Estimated by a model fitted to DFT

Crystal & Space group & System & Functional & Remark & Result \\
\hline
SiC & P63mc & In migration by the interstitial mechanism, 4H, charge +1 & ML-r²SCAN & - & migration barrier 2.21 eV \\
orthorhombic Si2N2O & - & migration of the Zn interstitial, +1 charge state & ML-HSE06 & - & migration barrier 0.4 eV \\
m-HfO2 & - & La_Hf-N_i complex & surrogate HSE06 & shallow levels aren't counted & charge-state transition level (-/2-) referenced to the VBM 2.87 eV \\
GaN & - & Re_Ga-Be_i complex & ML-HSE06 & - & pair binding energy for Re_Ga^{-} + Be_i^{2+} + e⁻ -> (Re_Ga-Be_i)^{0} (positive = bound) 1.98 eV \\
2H-WS2 & - & Sn_W-Na_i complex & ML-HSE06 & shallow levels aren't counted & acceptor ionization energy (0/-) 0.08 eV \\
argutite (GeO2) & - & As_Ge-Ni_i complex & ML-predicted HSE06 & - & pair binding energy for As_Ge^{+} + Ni_i^{+} -> (As_Ge-Ni_i)^{2+} (positive = bound) -0.38 eV \\
bixbyite In2O3 & Ia-3 & Be_In-V_O complex & surrogate HSE06 & - & pair binding energy for Be_In^{-} + V_O^{2+} -> (Be_In-V_O)^{+} (positive = bound) 1.74 eV \\
monoclinic ZrO2 & P21/c & Ga on Zr's site next to Re on Zr's site & ML-HSE06 & - & pair binding energy for Fermi level at the host's own trapped hole's level (positive = bound) -0.03 eV \\
2H-WSe2 & P63/mmc & Cl on Se's site next to F on Se's site & ML-estimated HSE06 & - & pair binding energy for Cl_Se^{+} + F_Se^{+} -> (Cl_Se-F_Se)^{2+} (positive = bound) 0.02 eV \\
α-quartz SiO2 & - & Fe_Si-Cr_i complex & surrogate HSE06 & shallow levels aren't counted & charge-state transition level (+/0) referenced to the VBM 3.7 eV \\
ordered Hf0.5Zr0.5O2 & Pc & H_i-Na_i complex, ordered arrangement of the alloy atoms & surrogate HSE06 & - & pair binding energy for Fermi level at the host's own trapped hole's level (positive = bound) -0.08 eV \\
hexagonal La2O3 & - & diffusion of the Br_O-V_O complex, +3 charge state & surrogate r²SCAN & - & migration barrier 1.72 eV \\